Surrogate-model predictions

[ML-HSE06] SiC [F-43m], N hopping via vacancies, 3C, on Si's site, paired with a vacancy of Si, charge -2: diffusion barrier = 5.74 eV
[ML-predicted HSE06] Si3N4 [P63/m], interstitial Zr diffusion, β-phase, charge +4: migration barrier = 0.79 eV
[ML-predicted r2SCAN] ZrO2 [P42/nmc], interstitial La with charge +3, tetragonal: rate-limiting migration barrier = 2.24 eV
[surrogate HSE06] HfSiO4, interstitially diffusing Mn in charge state +3, zircon-type: kinetic barrier to long-range diffusion = 0.68 eV
[surrogate HSE06] zinc-blende GaSb, Zr in interstitial configuration with charge +4: migration energy = 1.76 eV
[ML-DFT-r2SCAN] rutile GeO₂ [P4₂/mnm, no. 136], interstitial vanadium diffusion, 5+ charge state: migration barrier = 0.9 eV
[ML-estimated r2SCAN] wurtzite ZnO, diffusing Au interstitials [-1]: kinetic barrier to long-range diffusion = 0.92 eV
[ML-HSE06] YOF [R-3m], +2 state of Pd(i), rhombohedral: migration enthalpy = 2.01 eV
[ML-r2SCAN] BAs [F-43m], migration of interstitial Si, zinc-blende, charge +2: migration barrier = 1.59 eV
[ML-predicted HSE06] ZnSe [F-43m], Sn_Zn bound to a nearest-neighbour Zn vacancy in charge state -2, zinc-blende: long-range migration barrier = 1.63 eV
[ML-predicted HSE06] SrTiO3, F_i, q = -1, tetragonal: long-range migration barrier = 0.95 eV
[ML-predicted r2SCAN] CaF2 [Fm-3m], Y(Ca) diffusing via V(Ca) carrying total charge -1, fluorite-type: migration barrier = 2.76 eV
[ML-estimated r2SCAN] tantalum(III) nitride (TaN) [P-6m2], N-vacancy-assisted migration of N-site vanadium, WC-type: migration barrier = 4.77 eV
[ML-estimated r2SCAN] InGaZnO4 [P2/m], Si interstitial with charge 0, ordered crystalline: kinetic barrier to long-range diffusion = 0.84 eV
[estimated DFT (r2SCAN)] cubic Y2O3 [Ia-3], interstitial vanadium diffusion, bixbyite, q = +3: migration barrier = 1.96 eV
[estimated r2SCAN] Au [Fm-3m], K(Au) diffusing via V(Au), fcc: rate-limiting migration barrier = 1.88 eV
[estimated r2SCAN] Sc2O3 [Ia-3], S migration by the interstitial mechanism, bixbyite, charge -2: hopping barrier for long-range diffusion = 1.85 eV
[ML-predicted r2SCAN] CdTe [F-43m], Hf in interstitial configuration [+2], zinc-blende: migration enthalpy = 1.12 eV
[ML-predicted HSE06] wurtzite AlN, Hf_i in charge state +2: migration barrier = 2.07 eV
[ML-r2SCAN] Cu2O [Pn-3m], La_i^+3, cuprite: migration barrier = 0.81 eV
[ML-predicted HSE06] TiO2, +3 state of F_O bound to a nearest-neighbour O vacancy, anatase: migration barrier = 1.35 eV
[ML-predicted r2SCAN] Ta, F_Ta–V_Ta complex, bcc: migration barrier = 1.04 eV
[ML-r2SCAN] α-Al2O3, diffusing N interstitials [+1]: long-range migration barrier = 2.75 eV
[ML-estimated r2SCAN] Si [Fd-3m], Pd(Si) diffusing via V(Si) in charge state 0, diamond-cubic: migration barrier = 1.22 eV